ML estimates for known or invented materials

Calculations on an AuAl2(111) contact to monolayer MoSi2N4 with ML-r2SCAN+rVV10 with HSE06 band edges (remark: this method failed a lab check) yield a φBn of 0.4 eV.
Calculations on a (11-26) slab of rhombohedral In2SrSe4 in R-3m with ML-r2SCAN+rVV10 yield a VBM depth below vacuum of 5.2 eV.